compound  symmetry  case  theory  remark  result
Si0.8Al0.2O1.63N0.18 deposited on Si3Ge  -  -  ML-r2SCAN with hybrid band edges  a learned potential made the glass; this method failed a lab check  conduction band offset (Si0.8Al0.2O1.63N0.18 minus Si3Ge) 3.01 eV
ZrO2 (101) [P42/nmc]/KPrS2 (0001) [R-3m]  -  -  ML-r2SCAN+rVV10  this method failed a lab check  work of separation W_sep 0.21 J/m^2
Ba2SO(AsO4)2  C2/c  300 K  ML-r2SCAN+U  -  isotopically pure lattice thermal conductivity 0.96 W/m-K
Zn2MnF6  R3  -  ML-r2SCAN+U  -  me* 0.50 m0
Sr-Cu-Ga compound Sr8Cu2Ga  Cm  -  ML-r2SCAN meta-GGA  -  predicted bandgap 0.00 eV
PrScGeS5  P212121  -  ML-r2SCAN meta-GGA  -  enthalpy of formation -1.57 eV atom⁻¹
Pb2GaSbS5(150)  Cmc21  -  ML-r2SCAN meta-GGA  -  E_vac − E_VBM 5.46 eV
Pt (001)/ZrSiO4 (100) interface  -  -  ML-r2SCAN+rVV10 with HSE06 band edges  -  Schottky barrier Φn 2.76 eV
dysprosium scandium telluride Dy3Sc2Te7  C2/m  -  ML-r2SCAN meta-GGA  4f levels left out  predicted bandgap 0.00 eV
Al0.8125In0.1875Sb/Al0.125In0.875As heterojunction on InAs0.5P0.5(001)  -  -  ML-HSE06 + SOC  this method failed a lab check  band offset VBM(In0.1875Al0.8125Sb) − VBM(In0.875Al0.125As) 0.54 eV
Er-Re-Ni compound Er2ReNi3  Cmmm  (110) face  ML-r2SCAN meta-GGA  -  work function Φ 3.07 eV
AlSb0.4375As0.5625/In0.875Ga0.125As0.5Sb0.5 heterojunction on InP(001)  -  -  ML-HSE06 + SOC  this method failed a lab check  band offset CBM(In0.875Ga0.125As0.5Sb0.5) − CBM(AlAs0.5625Sb0.4375) -0.68 eV
glassy Se88Sb12  -  -  an ML model of a learned potential  -  dens. 4.46 g/cm3
LiPmSmZn  P4mm  (001) surface  ML-r2SCAN meta-GGA  -  work function Φ 3.04 eV
GeAsSe (001) [Pnna] deposited on ZnGa2O4 (111) [Fd-3m], fit 3  -  -  ML-r2SCAN+rVV10 with HSE06 band edges  -  band offset VBM(GeAsSe) − VBM(ZnGa2O4) -0.01 eV
glassy Al2O3-GeO2-B2O3 (molar ratio 71.2:19.8:9)  -  -  ML-r2SCAN with HSE06's shift  a learned potential made the glass; this method failed a lab check  predicted Tauc gap energy ET 5.09 eV